Approximate values from a learned model for possibly hypothetical materials (not simulated directly):

When Ni2RhIn (I-4m2) is calculated with ML-r2SCAN, the imaginary part of the interband dielectric function at 1.5 eV is 28.4.

We ran ML-r2SCAN on Mo3Al2N (P4_132) and found that its imaginary part of the interband dielectric function at 1.5 eV is 31.5.

We ran ML-r2SCAN on Na2Zn4Rh5 (Immm) and found that its imaginary part of the interband dielectric function at 1.5 eV is 22.3.

When HfTiNb2 (Cmm2) is calculated with ML-r2SCAN, the imaginary part of the interband dielectric function at 1.5 eV is 22.6.

We ran ML-r2SCAN on TaNi8 (I4/mmm) and found that its imaginary part of the interband dielectric function at 1.5 eV is 35.4.

When HgMg2 (P6_3/mmc) is calculated with ML-r2SCAN, the imaginary part of the interband dielectric function at 1.5 eV is 41.3.

We ran ML-r2SCAN on Zn30InReRh8 (I-43m) and found that its imaginary part of the interband dielectric function at 1.5 eV is 25.7.

We ran ML-r2SCAN on Co3IrPd4 (P4mm) and found that its imaginary part of the interband dielectric function at 1.5 eV is 34.5.

We ran ML-r2SCAN on PtIn2 (Fddd) and found that its imaginary part of the interband dielectric function at 1.5 eV is 17.7.

When Y2Mg3Al3 (Pmmm) is calculated with ML-r2SCAN, the imaginary part of the interband dielectric function at 1.5 eV is 23.4.

We ran ML-r2SCAN on Pd14ZrCu (P-6m2) and found that its imaginary part of the interband dielectric function at 1.5 eV is 29.1.

When LaCeNi2As2O2 (P4mm) is calculated with ML-r2SCAN, the imaginary part of the interband dielectric function at 1.5 eV is 6.07.

We ran ML-r2SCAN on ScPdAg2 (I4/mmm) and found that its imaginary part of the interband dielectric function at 1.5 eV is 15.3.

When Y2Rh4Ga3Zn (P-4m2) is calculated with ML-r2SCAN, the imaginary part of the interband dielectric function at 1.5 eV is 24.2.

When Cu3Ag2Al (P4/mmm) is calculated with ML-r2SCAN, the imaginary part of the interband dielectric function at 1.5 eV is 8.9.

We ran ML-r2SCAN on Y12Zr7Sn2Se12O7 (R3m) and found that its imaginary part of the interband dielectric function at 1.5 eV is 10.2.